Estimated by a model fitted to DFT

Q: What does ML-predicted HSE06 give for Sc at a Ce site next to substitutional Sc on the Ce sublattice in fluorite CeO2 (remark: shallow levels aren't counted)?
A: The distance of the 0/-2 level below the conduction band is 2.33 eV.

Q: What does ML-estimated HSE06 give for a nearest-neighbor pair of a fluorine atom at an interstitial site and a gallium atom occupying a scandium site in bixbyite Sc2O3 (remark: shallow levels aren't counted)?
A: The transition level below conduction band (+1/0) is 4.8 eV.

Q: What does estimated HSE06 give for an Ag atom occupying a Si site paired with Zn replacing a Si atom in silicon (remark: shallow levels aren't counted)?
A: The +1/0 transition level relative to the CBM (downward) is 1.05 eV.

Q: What does estimated HSE06 give for the Ca_Ga-Cl_i pair in wurtzite GaN (P63mc) (remark: shallow levels aren't counted)?
A: The energy of the +1/0 transition below the conduction band bottom is 2.91 eV.

Q: What does estimated HSE06 give for Cr at an interstitial site as a nearest neighbour of Ni at an interstitial site in zinc-blende AlAs (F-43m) (remark: shallow levels aren't counted)?
A: The transition level below conduction band (+1/0) is 0.74 eV.

Task: estimate the surrogate HSE06 result for substitutional Hf on the La site with a single Cd atom replacing La as its nearest neighbour in hexagonal La2O3 (remark: shallow levels aren't counted).
Answer: ε(+2/+1) measured down from the conduction band edge 4.72 eV

Q: What does ML-predicted HSE06 give for substitutional Zn on the Ge sublattice beside a N atom occupying an O site in rutile GeO2 (P42/mnm) (remark: shallow levels aren't counted)?
A: The CBM-referenced depth of ε(+4/+3) is 3.45 eV.

Task: estimate the surrogate HSE06 result for antimony substituting for hafnium paired with tungsten in place of one hafnium atom in HfZrO4 (Pc) (an ordered alloy) (remark: shallow levels aren't counted).
Answer: transition level below conduction band (+3/+2) 2.53 eV

Task: estimate the ML-estimated HSE06 result for C on B's site next to Zn on B's site in h-BN (remark: shallow levels aren't counted).
Answer: distance of the 0/-1 level below the conduction band 0.69 eV

Q: What does ML-estimated HSE06 give for P on Y's site next to a vacancy of Y in cubic Y2O3 (remark: shallow levels aren't counted)?
A: The distance of the -1/-3 level below the conduction band is 1.22 eV.

Q: What does ML-estimated HSE06 give for As on O's site next to a vacancy of La in rhombohedral LaAlO3 (R-3c) (remark: shallow levels aren't counted)?
A: The 0/-2 level below the conduction band minimum is 2.79 eV.

Q: What does ML-HSE06 give for Sr on Zr's site next to interstitial Cu in baddeleyite (ZrO2) (remark: shallow levels aren't counted)?
A: The E_C − ε(+2/+1) is 4.41 eV.

Task: estimate the ML-estimated HSE06 result for a complex of As replacing an O atom and interstitial F in α-quartz SiO2 (P3221) (remark: shallow levels aren't counted).
Answer: distance of the +4/+3 level below the conduction band 7.62 eV

Q: What does ML-estimated HSE06 give for a complex of Ca in place of one Al atom and Sc on the Al site in α-Al2O3 (remark: shallow levels aren't counted)?
A: The depth of the +1/0 level below the CBM is 7.44 eV.

Q: What does ML-estimated HSE06 give for one P atom in place of a host O atom immediately neighbouring an empty In lattice site in bixbyite In2O3 (remark: shallow levels aren't counted)?
A: The depth of the +4/+2 level below the CBM is 0.88 eV.

Task: estimate the estimated hybrid DFT (HSE06) result for Cd on Si's site next to vanadium (V, which isn't a vacancy) on Si's site in 4H-SiC (P63mc) (remark: shallow levels aren't counted).
Answer: Ec − ε(0/1-) 2.29 eV

Q: What does surrogate HSE06 give for Mg on Zn's site next to Na on Zn's site in zinc-blende ZnS (F-43m) (remark: shallow levels aren't counted)?
A: The E_C − ε(0/-1) is 3.29 eV.

Task: estimate the ML-HSE06 result for Ga on Ge's site next to interstitial C in germanium (remark: shallow levels aren't counted).
Answer: transition level below conduction band (0/-1) 0.26 eV

Task: estimate the ML-predicted HSE06 result for the In_Ga-P_Ga pair in zinc-blende GaAs (F-43m) (remark: shallow levels aren't counted).
Answer: +2/+1 level below the conduction band minimum 0.53 eV

Q: What does surrogate HSE06 give for the Ga_Si substitutional defect adjacent to C at an interstitial site in zinc-blende SiGe (F-43m) (an ordered alloy) (remark: shallow levels aren't counted)?
A: The +1/0 level below the conduction band minimum is 1.1 eV.

Task: estimate the surrogate HSE06 result for the nearest-neighbour configuration of Mo substituting for Ga and the Ca-on-Ga substitution in beta-Ga2O3 (C2/m) (remark: shallow levels aren't counted).
Answer: +2/+1 thermodynamic level below the CBM 2.42 eV

Task: estimate the ML-estimated HSE06 result for substitutional antimony on the tin sublattice next to silicon substituting for tin in tetragonal rutile SnO2 (remark: shallow levels aren't counted).
Answer: +2/+1 thermodynamic level below the CBM 2.68 eV

Q: What does estimated HSE06 give for one P atom in place of a host C atom directly beside H on the C sublattice in diamond (C) (remark: shallow levels aren't counted)?
A: The distance of the 0/-2 level below the conduction band is 2.23 eV.

Q: What does ML-HSE06 give for the Na_i defect next to one In atom in an interstitial position in zinc-blende InP (F-43m) (remark: shallow levels aren't counted)?
A: The transition level below conduction band (+2/0) is 0.04 eV.

Q: What does surrogate HSE06 give for one C atom in an interstitial position and the Ti-on-Sn substitution side by side in litharge-type SnO (remark: shallow levels aren't counted)?
A: The CBM-referenced depth of ε(+2/0) is 0.16 eV.

Q: What does ML-estimated HSE06 give for Cu at a Hf site beside Cd substituting for Hf in polar orthorhombic HfO2 (remark: shallow levels aren't counted)?
A: The charge transition level (-3/-4) below the conduction band minimum is 3.84 eV.

Task: estimate the ML-estimated HSE06 result for a nearest-neighbor pair of Nb on the Zn site and B substituting for Zn in InGaZnO4 (P2/m) (an ordered alloy) (remark: shallow levels aren't counted).
Answer: E_C − ε(+3/+2) 0.58 eV

Task: estimate the estimated HSE06 result for the 1NN complex of P on the Hf sublattice with Ge at a site normally held by Hf in HfSiO4 (I41/amd) (remark: shallow levels aren't counted).
Answer: transition level below conduction band (-1/-3) 2.15 eV

Task: estimate the surrogate HSE06 result for interstitial Mn next to interstitial Ni in anatase TiO2 (I41/amd) (remark: shallow levels aren't counted).
Answer: E_C − ε(+4/+3) 1.5 eV

Q: What does surrogate HSE06 give for Sc on Al's site next to interstitial Fe in wurtzite AlN (P63mc) (remark: shallow levels aren't counted)?
A: The +2/+1 level below the conduction band minimum is 4.41 eV.